{"formula": "Ni3Al", "sg": "P63/mmc", "xc": "ML-r2SCAN, quasi-harmonic to first order", "mean linear thermal expansion at 300 K by r2SCAN [10⁻⁶/K]": 10.8}
{"formula": "Y3CuO5", "sg": "P63/mmc", "xc": "ML-r2SCAN, quasi-harmonic to first order", "mean linear thermal expansion at 300 K by r2SCAN [10⁻⁶/K]": 5.1}
{"formula": "Ba3Sr3Al4In4O18", "sg": "R3", "xc": "ML-DFT (r2SCAN)", "mean linear thermal expansion at 300 K [ppm/K]": 8.6}
{"formula": "Ti5S8", "sg": "C2/m", "xc": "ML-r2SCAN, quasi-harmonic to first order", "mean linear thermal expansion at 300 K by r2SCAN [10⁻⁶/K]": 12.5}
{"formula": "SrIn5Ga2CuPt", "sg": "C2", "xc": "ML-DFT (r2SCAN)", "mean linear thermal expansion at 300 K [ppm/K]": 17.0}
{"formula": "NiBeSi", "sg": "Cmmm", "xc": "ML-DFT (r2SCAN)", "mean linear thermal expansion at 300 K [ppm/K]": 10.3}
{"formula": "BaSi14Ir4Se29", "sg": "P-1", "xc": "ML-r2SCAN+rVV10", "mean linear thermal expansion at 300 K [ppm/K]": 10.6}
{"formula": "Hf2ZrCo3", "sg": "P4/mmm", "xc": "ML-r2SCAN, quasi-harmonic to first order", "mean linear thermal expansion at 300 K by r2SCAN [10⁻⁶/K]": 7.4}
{"formula": "Co15SbAsPd15", "sg": "P4/mmm", "xc": "ML-r2SCAN+rVV10, quasi-harmonic to first order", "mean linear thermal expansion at 300 K by r2SCAN [10⁻⁶/K]": 13.0}
{"formula": "Cu3MoO6", "sg": "R3c", "xc": "ML-r2SCAN, quasi-harmonic to first order", "mean linear thermal expansion at 300 K by r2SCAN [10⁻⁶/K]": 11.0}
{"formula": "Cs3Sc3Ti2CuPbO13", "sg": "Pm", "xc": "ML-DFT (r2SCAN)", "mean linear thermal expansion at 300 K [ppm/K]": 9.9}
{"formula": "Ag2AsO4", "sg": "Fddd", "xc": "ML-r2SCAN, quasi-harmonic to first order", "mean linear thermal expansion at 300 K by r2SCAN [10⁻⁶/K]": 11.4}
{"formula": "ZnSiO3", "sg": "R3c", "xc": "ML-DFT (r2SCAN)", "mean linear thermal expansion at 300 K [ppm/K]": 7.8}
{"formula": "YNiSn2", "sg": "Cmcm", "xc": "ML-DFT (r2SCAN)", "mean linear thermal expansion at 300 K [ppm/K]": 13.4}
{"formula": "Nb6GaCo2O15", "sg": "C2/m", "xc": "ML-r2SCAN, quasi-harmonic to first order", "mean linear thermal expansion at 300 K by r2SCAN [10⁻⁶/K]": 5.3}
{"formula": "Na4Mn4Sn3PbO16", "sg": "P21", "xc": "ML-r2SCAN, quasi-harmonic to first order", "mean linear thermal expansion at 300 K by r2SCAN [10⁻⁶/K]": 10.5}
{"formula": "ordered WSe0.5S1.5", "sg": "P3m1", "xc": "ML-r2SCAN+rVV10", "mean linear thermal expansion at 300 K [ppm/K]": 6.9}
{"formula": "ordered Cs0.5Rb1.5P3", "sg": "I-42d", "xc": "ML-r2SCAN+rVV10, quasi-harmonic to first order", "mean linear thermal expansion at 300 K by r2SCAN [10⁻⁶/K]": 28.0}
{"formula": "Zr2LuAl", "sg": "Cmcm", "xc": "ML-r2SCAN, quasi-harmonic to first order", "mean linear thermal expansion at 300 K by r2SCAN [10⁻⁶/K]": 8.6}
{"formula": "Nb3GaBe8", "sg": "P6/mmm", "xc": "ML-r2SCAN, quasi-harmonic to first order", "mean linear thermal expansion at 300 K by r2SCAN [10⁻⁶/K]": 8.0}
{"formula": "Dy2Cr2InSi4", "sg": "Pmm2", "xc": "ML-DFT (r2SCAN)", "mean linear thermal expansion at 300 K [ppm/K]": 12.0}
{"formula": "Hf6RuAl2", "sg": "P-62m", "xc": "ML-DFT (r2SCAN)", "mean linear thermal expansion at 300 K [ppm/K]": 8.2}
{"formula": "Au3Zn", "sg": "Pmmn", "xc": "ML-r2SCAN, quasi-harmonic to first order", "mean linear thermal expansion at 300 K by r2SCAN [10⁻⁶/K]": 19.6}
{"formula": "In2SiSe", "sg": "I-42d", "xc": "ML-r2SCAN+rVV10", "mean linear thermal expansion at 300 K [ppm/K]": 6.1}
{"formula": "AgGa3As2S2", "sg": "P-4m2", "xc": "ML-r2SCAN+rVV10, quasi-harmonic to first order", "mean linear thermal expansion at 300 K by r2SCAN [10⁻⁶/K]": 5.5}
{"formula": "Sr3V2O8", "sg": "Cmce", "xc": "ML-DFT (r2SCAN)", "mean linear thermal expansion at 300 K [ppm/K]": 11.9}
{"formula": "Sr6Mg23C", "sg": "Fm-3m", "xc": "ML-r2SCAN, quasi-harmonic to first order", "mean linear thermal expansion at 300 K by r2SCAN [10⁻⁶/K]": 18.7}
{"formula": "CdSe", "sg": "P63mc", "xc": "ML-r2SCAN+rVV10", "mean linear thermal expansion at 300 K [ppm/K]": 3.3}
{"formula": "TmB2N2", "sg": "P4/mbm", "xc": "ML-r2SCAN, quasi-harmonic to first order", "mean linear thermal expansion at 300 K by r2SCAN [10⁻⁶/K]": 6.6}
{"formula": "Zr5TaC6", "sg": "P-3m1", "xc": "ML-r2SCAN, quasi-harmonic to first order", "mean linear thermal expansion at 300 K by r2SCAN [10⁻⁶/K]": 5.8}
{"formula": "BeZn7S4", "sg": "Fdd2", "xc": "ML-DFT (r2SCAN)", "mean linear thermal expansion at 300 K [ppm/K]": 15.5}
{"formula": "ZnGa2SnGe2As6", "sg": "Pbcn", "xc": "ML-r2SCAN+rVV10, quasi-harmonic to first order", "mean linear thermal expansion at 300 K by r2SCAN [10⁻⁶/K]": 6.9}